# Approximate values from a learned model for known or invented materials

ML-r2SCAN+rVV10 run on Mo₆W(101̄4) slab [No. 148] finished: work function = 4.1 eV